Estimated by a model fitted to DFT

estimated r2SCAN+rVV10 predicts that Yb(111) deposited on Ni3B(001) has a work of interfacial separation of 3.2 J m-2.
estimated r2SCAN+rVV10 gives Sc5Ge3(10-10) deposited on Zr3Te(110) a work of interfacial separation of 3.2 J m-2.
estimated r2SCAN+rVV10 predicts that Fd-3m LaRh2(110) on R-3m Sr3P2O8(01-12) (remark: this method failed a lab check: work of separation) has a work of interfacial separation of 1.4 J m-2.
estimated r2SCAN+rVV10 predicts that Pnma BaCO3(101) on P4/nmm TmOI(001) has a work of interfacial separation of 0.2 J m-2.
estimated r2SCAN+rVV10 gives P63/mcm Zr5Si3(0001) on P63/mmc WS2(0001) (remark: this method failed a lab check: work of separation) a work of interfacial separation of 1.3 J m-2.
estimated r2SCAN+rVV10 predicts that PtGe(101) deposited on PbTe(110) (remark: this method failed a lab check: work of separation) has a work of interfacial separation of 1.1 J m-2.
estimated r2SCAN+rVV10 gives TaSb2(10-1) deposited on tetragonal MoO2(100) a work of interfacial separation of 0.5 J m-2.
estimated r2SCAN+rVV10 predicts that fcc Co(111) deposited on monoclinic HfZrO4(001) [ferroelectric hafnia (100)] (remark: this method failed a lab check: work of separation) has a work of interfacial separation of 1.5 J m-2.
estimated r2SCAN+rVV10 gives Fm-3m Al(111) on Pbam Ti9Se2(010) a work of interfacial separation of 2 J m-2.
estimated r2SCAN+rVV10 gives Pmmn RuB2(100) on P6/mmm Li3N(11-20) (remark: this method failed a lab check: work of separation) a work of interfacial separation of 3 J m-2.
estimated r2SCAN+rVV10 predicts that CuAl(10-1) deposited on KTbS2(10-11) (remark: this method failed a lab check: work of separation) has a work of interfacial separation of 0.9 J m-2.
estimated r2SCAN+rVV10 gives Yb(110) deposited on PtTe(0001) a work of interfacial separation of 2 J m-2.
estimated r2SCAN+rVV10 gives Nb5Se4(100) deposited on La2O2S(0001) (remark: this method failed a lab check: work of separation) a work of interfacial separation of 0.5 J m-2.
estimated r2SCAN+rVV10 gives HfRu(110) deposited on cubic C(110) (remark: this method failed a lab check: work of separation) a work of interfacial separation of 4.9 J m-2.
estimated r2SCAN+rVV10 predicts that Pm-3m PaIr3(100) on C2/c Ba2ZnO3(001) (remark: this method failed a lab check: work of separation) has a work of interfacial separation of 1.9 J m-2.
estimated r2SCAN+rVV10 gives P63/mmc Zr(10-11) on Pnma SrIn2O4(100) (remark: this method failed a lab check: work of separation) a work of interfacial separation of 4.5 J m-2.
estimated r2SCAN+rVV10 predicts that Cs(110) deposited on NiO(100) (remark: this method failed a lab check: work of separation) has a work of interfacial separation of 0.3 J m-2.
estimated r2SCAN+rVV10 gives Pb(001) on YF3(010) (β-YF3 structure) (remark: this method failed a lab check: a work of adhesion's change between two substrates) a work of separation (WoS) of 0.3 J m-2.
estimated r2SCAN+rVV10 predicts that Pt2Si(101) deposited on RuAl(100) has a work of interfacial separation of 3.8 J m-2.
estimated r2SCAN+rVV10 gives Nb4N5(001) deposited on Sr3SiO(010) (remark: this method failed a lab check: work of separation) a work of interfacial separation of 2 J m-2.
estimated r2SCAN+rVV10 predicts that TiAlN2(001) [rock salt (100)] deposited on HgF2(110) (remark: this method failed a lab check: work of separation) has a work of interfacial separation of 4.1 J m-2.
estimated r2SCAN+rVV10 gives Ag(100) deposited on Mo2B(211) a work of interfacial separation of 2.6 J m-2.
estimated r2SCAN+rVV10 predicts that hexagonal NbN(10-11) deposited on Ag2F(01-11) has a work of interfacial separation of 2.9 J m-2.
estimated r2SCAN+rVV10 predicts that RhTe(10-10) deposited on PrCd(100) has a work of interfacial separation of 2.6 J m-2.
estimated r2SCAN+rVV10 predicts that SrTe(100) deposited on BaCl2(100) has a work of interfacial separation of 0.6 J m-2.
estimated r2SCAN+rVV10 predicts that Pt(111) deposited on YB2(10-10) has a work of interfacial separation of 6.1 J m-2.
estimated r2SCAN+rVV10 predicts that Fe3Al(111) deposited on Fe(110) has a work of interfacial separation of 4.4 J m-2.
estimated r2SCAN+rVV10 gives Fm-3m Na2Te(110) on C2/m BaBiO3(010) a work of interfacial separation of 0.8 J m-2.
estimated r2SCAN+rVV10 gives TiTc(100) deposited on Pt(111) a work of interfacial separation of 5.3 J m-2.
estimated r2SCAN+rVV10 predicts that Pnma Ir3Si4(100) on Cmcm ZrSi2(001) has a work of interfacial separation of 2.8 J m-2.
estimated r2SCAN+rVV10 predicts that P4/mmm MnAl(001) on P63mc GaN(10-10) (remark: this method failed a lab check: work of separation) has a work of interfacial separation of 2.5 J m-2.
estimated r2SCAN+rVV10 predicts that monoclinic BiVO4(11-1) deposited on La3TaO7(001) has a work of interfacial separation of 1 J m-2.